Surrogate-model predictions

ML-predicted HSE06 gives B on Hf's site next to Sc on Hf's site in HfSiO4 (I41/amd) (remark: shallow levels aren't counted) a thermodynamic -2/-3 level above the valence band of 6.59 eV.
ML-predicted HSE06 gives the nearest-neighbour configuration of one Zr atom in place of a host Si atom and one B atom in place of a host Si atom in Si2N2O (Cmc21) (remark: shallow levels aren't counted) a thermodynamic 0/-1 level above the valence band of 1.24 eV.
ML-estimated HSE06 predicts that an interstitial Fe atom and Ta substituting for Zr side by side in monoclinic ZrO2 (remark: shallow levels aren't counted) has a thermodynamic +2/+1 level above the valence band of 3.41 eV.
estimated HSE06 predicts that a nearest-neighbor pair of interstitial nitrogen and a manganese atom at an interstitial site in bixbyite In2O3 (remark: shallow levels aren't counted) has a ε(+1/0) − E_V of 2.26 eV.
ML-estimated HSE06 gives a nearest-neighbor pair of a manganese atom at an interstitial site and sodium replacing a copper atom in Cu2O (Pn-3m) (remark: shallow levels aren't counted) a transition level above valence band (+2/+1) of 0.9 eV.
estimated HSE06 gives a single As atom replacing N as a nearest neighbour of Te occupying one N site in α-GaN (remark: shallow levels aren't counted) an energy of the +2/+1 transition above the valence band top of 0.54 eV.
ML-HSE06 predicts that substitutional Ca on the Si site in the first coordination shell of the Zn-on-Si substitution in β-Si3N4 (remark: shallow levels aren't counted) has a E(-1/-2) − E_VBM of 1.72 eV.
ML-HSE06 gives a nearest-neighbor pair of a Li atom at an interstitial site and As replacing a Ga atom in cubic GaAs (remark: shallow levels aren't counted) an energy of the +3/+2 transition above the valence band top of 0.08 eV.
ML-HSE06 predicts that Al on O's site next to La on Al's site in theta-Al2O3 (C2/m) (remark: shallow levels aren't counted) has a transition level above valence band (+1/0) of 4.33 eV.
ML-predicted HSE06 gives Hf on Zn's site next to a vacancy of Zn in zinc-blende ZnS (remark: shallow levels aren't counted) a transition level above valence band (+2/+1) of 0.23 eV.
ML-predicted HSE06 gives a Si monovacancy adjacent to the vanadium interstitial in 4H-SiC (remark: shallow levels aren't counted) a transition level above valence band (0/-1) of 1.87 eV.
estimated HSE06 predicts that Li on La's site next to Sr on La's site in hexagonal La2O3 (remark: shallow levels aren't counted) has a thermodynamic charge transition level (-1/-3) from the valence band of 1.52 eV.
ML-estimated HSE06 predicts that the nearest-neighbour configuration of Nb substituting for Ga and a single P vacancy in zinc-blende GaP (remark: shallow levels aren't counted) has a +2/+1 level, VBM-referenced of 0.42 eV.
ML-estimated HSE06 predicts that Te at a site normally held by O and one Si atom in place of a host O atom on neighbouring sites in α-quartz SiO2 (P3221) (remark: shallow levels aren't counted) has a thermodynamic +3/+2 level above the valence band of 0.43 eV.
ML-estimated HSE06 gives La replacing a Mo atom paired with a Mg_Mo substitution in 2H-MoS2 (P63/mmc) (remark: shallow levels aren't counted) a +1/0 level, VBM-referenced of 0.08 eV.
ML-predicted HSE06 gives the nearest-neighbour pair of S occupying one O site and the O interstitial in HfZrO4 (Pc) (an ordered alloy) (remark: shallow levels aren't counted) a (+4/+2) level measured from the valence band maximum of 1.68 eV.
surrogate hybrid DFT (HSE06) gives vanadium at an interstitial site adjacent to nitrogen at an interstitial site in CaF2 (calcium fluoride) (Fm-3m, cubic) (remark: shallow levels aren't counted) a transition level above valence band (+3/+2) of 2.37 eV.
ML-predicted HSE06 gives an interstitial H atom immediately neighbouring the Li_Sn substitutional defect in rutile SnO2 (P42/mnm) (remark: shallow levels aren't counted) a transition level above valence band (0/-1) of 0.97 eV.
estimated HSE06 gives Sn at a site normally held by Zr immediately neighbouring the P_Si substitutional defect in zircon, ZrSiO4 (remark: shallow levels aren't counted) a thermodynamic -1/-3 level above the valence band of 5.98 eV.
ML-predicted HSE06 gives the Mg_B-W_B complex in cubic BN (remark: shallow levels aren't counted) a -1/-2 level relative to the VBM of 5.62 eV.
ML-estimated HSE06 gives tungsten substituting for hafnium paired with a Hf_i interstitial in monoclinic HfO2 (remark: shallow levels aren't counted) a location of ε(-1/-2) above the valence band edge of 5.05 eV.
ML-predicted HSE06 predicts that substitutional W on the Ga site with substitutional As on the Zn site as its nearest neighbour in InGaZnO4 (P2/m) (an ordered alloy) (remark: shallow levels aren't counted) has a +4/+3 ionization level above the VBM of 1.69 eV.
ML-predicted HSE06 predicts that Sn occupying one Y site next to the C-on-O substitution in bixbyite Y2O3 (remark: shallow levels aren't counted) has an energy of the +3/+1 transition above the valence band top of 2.92 eV.
estimated HSE06 gives a magnesium atom occupying a germanium site next to a vacant germanium site in diamond-cubic Ge (Fd-3m) (remark: shallow levels aren't counted) a transition level for -1/-2 relative to the VBM of 0.26 eV.
ML-HSE06 predicts that Cu at an interstitial site and substitutional Zr on the W site on neighbouring sites in bulk 2H-WS2 (remark: shallow levels aren't counted) has a position of the 0/-1 level above the VBM of 0.07 eV.
ML-predicted HSE06 predicts that Sr on B's site next to interstitial C in zinc-blende BAs (remark: shallow levels aren't counted) has a transition level above valence band (+1/0) of 0.8 eV.
ML-HSE06 gives a hydrogen atom at an interstitial site beside a nickel atom occupying a silicon site in zinc-blende SiGe (F-43m) (an ordered alloy) (remark: shallow levels aren't counted) a E(-1/-2) − E_VBM of 1.07 eV.
ML-estimated HSE06 gives Sr at a site normally held by Ga and a vacancy left by a missing Sb atom side by side in zinc-blende GaSb (remark: shallow levels aren't counted) a transition level above valence band (0/-2) of 0.59 eV.
ML-HSE06 predicts that the Li interstitial in the first coordination shell of Ga at a site normally held by P in ZB InP (remark: shallow levels aren't counted) has a location of ε(+2/+1) above the valence band edge of 0.21 eV.
ML-HSE06 predicts that the Fe_i defect and the In_C substitutional defect side by side in diamond (remark: shallow levels aren't counted) has a position of the +1/0 level above the VBM of 2.25 eV.
estimated HSE06 gives the Na_Ge substitutional defect and a single S atom replacing O on neighbouring sites in quartz-type GeO2 (remark: shallow levels aren't counted) a transition level above valence band (+1/-1) of 2.66 eV.
ML-predicted HSE06 gives an As_O substitution beside an Al_Sn substitution in α-SnO (P4/nmm) (remark: shallow levels aren't counted) a +1/0 level, VBM-referenced of 0.1 eV.